# Predictions of a model fitted to DFT for materials that may not exist (not simulated directly)

We ran ML-r2SCAN+rVV10 with HSE06 band edges on P-4m2 AlInP2(001) [zincblende (100)] on P31c Ge3N4(10-10) and found that its ΔEv (AlInP₂ relative to Ge₃N₄) is 0.73 eV.
When the (101̄1) surface plane of SrZrO₃ (SZO) (R3̄c) (from the bulk band edges) is calculated with ML-r²SCAN, the ionization potential is 5.89 eV.